Properties predicted by machine learning for possibly hypothetical materials (not calculations)

ML-RPBE run on Sr2Cu2Ru3(01-18) surface [R-3m, No. 166] finished: RPBE adsorption energy of H = -0.59 eV
ML-RPBE run on LaSb3PPd7 [P-62m], (10-11) surface finished: RPBE adsorption energy of H = -0.14 eV
ML-r2SCAN meta-GGA run on Ni2RhO4(311) surface [Fd-3m, No. 227] finished: r2SCAN-calculated adsorption energy E_ads for CH3 = -0.33 eV
ML-RPBE run on Fe5Cu3(104) surface [P4/mmm, No. 123] finished: adsorption energy of COOH calculated with the RPBE functional = -0.89 eV
an ML model of the study of adsorption in HSE06 (starting from r2SCAN's structures) run on CuIn2O4(100) surface [Fd-3m, No. 227] finished: DFT-HSE06 adsorption energy of atomic fluorine = 1.00 eV
an ML model of the study of adsorption in HSE06 (starting from r2SCAN's structures) run on PrCo2Ge2(310) surface [I4/mmm, No. 139] finished: DFT-HSE06 adsorption energy of atomic hydrogen = -0.36 eV
an ML model of the study of adsorption in HSE06+D4 (starting from r2SCAN+rVV10's structures) run on ThCr2Si2-type PuCo2Si2(001) surface finished: adsorption energy E_ads of CO calculated using HSE06 with the D4 dispersion correction = -1.83 eV
an ML model of the study of adsorption in HSE06 (starting from r2SCAN's structures) run on Mn9Pd10Zn8(110) surface [Cm, No. 8] finished: DFT-HSE06 adsorption energy of atomic oxygen = -0.31 eV